Q: What does ML-r2SCAN meta-GGA give for LaRhAu<sub>2</sub> (space group C2/c)?
A: The shear modulus is 29.9 GPa.

Task: estimate the ML-r2SCAN+rVV10 result for BaLaBi (space group I4/mmm).
Answer: shear modulus 18.3 GPa

Q: What does ML-r2SCAN meta-GGA give for Ba2YScCuAgTe6 (space group P-1)?
A: The shear modulus is 20.5 GPa.

Q: What does ML-r2SCAN meta-GGA give for TlAuCl<sub>2</sub> (space group R-3m)?
A: The shear modulus is 3.78 GPa.

Q: What does ML-r2SCAN meta-GGA give for K<sub>3</sub>BaRaMg<sub>3</sub>Pt<sub>4</sub> (space group R3m)?
A: The shear modulus is 9.0 GPa.

Task: estimate the ML-GGA-PBEsol result for W5Si3 (space group I4/mcm).
Answer: shear modulus 133 GPa

Q: What does ML-r2SCAN+U give for Ni2GaAsO6 (space group R3)?
A: The shear modulus is 104 GPa.

Task: estimate the ML-r2SCAN+rVV10 result for Ge<sub>4</sub>SbTe<sub>5</sub> (GST-415) (space group Immm).
Answer: shear modulus 24.9 GPa

Task: estimate the ML-r2SCAN meta-GGA result for MgCa<sub>3</sub>CdO<sub>5</sub> (space group Immm).
Answer: shear modulus 77 GPa

Q: What does ML-r2SCAN meta-GGA give for Nd<sub>5</sub>Ni<sub>6</sub>Au<sub>11</sub> (space group P4/mmm)?
A: The shear modulus is 37.3 GPa.

Q: What does ML-r2SCAN meta-GGA give for Rb<sub>3</sub>Bi<sub>3</sub>Sb<sub>4</sub>Mn<sub>2</sub>O<sub>18</sub> (space group Pm)?
A: The shear modulus is 47.1 GPa.

Task: estimate the ML-r2SCAN+rVV10 result for AgCrAs<sub>2</sub>S<sub>6</sub> (space group P2<sub>1</sub>/c).
Answer: shear modulus 17.0 GPa

Q: What does ML-r2SCAN+rVV10 give for Be8Te7O (space group F-43m)?
A: The shear modulus is 43.3 GPa.

Task: estimate the ML-r2SCAN meta-GGA result for Mg3Be12Al2N12 (space group P-31m).
Answer: shear modulus 181 GPa

Q: What does ML-r2SCAN+rVV10 give for ZnF2 (space group R-3m)?
A: The shear modulus is 27.7 GPa.

Task: estimate the ML-r2SCAN meta-GGA result for CrMnPt<sub>6</sub> (space group P-6m2).
Answer: shear modulus 73 GPa